Estimates, from a fitted model

Each compound, then its ML-estimated optical dielectric constant
Na3NdCr3O12 (C2/c) = 3.58
HfMnCuO6 = 6.8
Sb2Br = 13.7
In2WF12 = 2.34
Sm2La2Fe2ZnO10 = 4.94
KGa0.9In0.1Se2 = 4.73
Nb1.6Cu0.4Pb1.83O6.39 = 5.4
NaMo3F19 = 2.32